Neural-network predictions (not first-principles results):

Calculations on Ni3Mo2O10H2 [P2_1/c, monoclinic] with ML-DFT-r2SCAN yield an estimated bandgap energy of 2.20 eV.
Calculations on LiPH2Se2 [C2/m, monoclinic] with ML-r2SCAN+rVV10 yield an electron band mass of 0.48 m_e.
Calculations on IrNiLaO6 [P1, triclinic] with ML-r2SCAN+U and HSE06 yield a static dielectric constant ε0 of 20.2.
Calculations on an aluminum-for-zinc substitution in zinc silicon diphosphide [I-42d, tetragonal] with ML-r2SCAN with HSE06 band edges (remark: further charges may be stable) yield a charge-state transition level (+/0) referenced to the VBM of 1.94 eV.